Values estimated by a neural network for known or invented materials

[ML-r2SCAN] K₄Pu₂Cr₄Bi₂S₁₅ [I23]: reflectivity below the band gap = 0.213